Q: What does ML-r2SCAN give for hexagonal Y3CuGa3As2 (P-62m)?
A: The E_coh is 4.30 eV per atom.

Task: estimate the ML-r2SCAN+rVV10 result for triclinic C6H5N2Cl (P-1).
Answer: lower limit of lattice thermal conductivity 0.830 W/(m K)

Q: What does ML-r2SCAN+rVV10 give for monoclinic K6Ti2OSe6 (P21/c)?
A: The estimated smallest direct gap is 2.29 eV.

Task: estimate the ML-r2SCAN+rVV10 result for rhombohedral Ba2Nd6TeO10 (R3) (remark: 4f levels left out).
Answer: estimated electronic band gap E_g with SOC included 2.49 eV

Task: estimate the ML-r2SCAN result for orthorhombic Sc6RhCu2 (Immm).
Answer: product of resistivity and mean free path 31.0 ×10⁻¹⁶ Ω m²

Task: estimate the ML-r2SCAN result for trigonal Co2GaIr2 (P-3m1).
Answer: C11 400 GPa

Q: What does ML-r2SCAN+rVV10 give for rhombohedral ZrSi2As2P2Se4 (R-3m)?
A: The C13 is 11 GPa.

Q: What does ML-r2SCAN shifted to the HSE06 gap give for monoclinic PbWO4 (P2/c)?
A: The 589 nm refractive index is 2.29.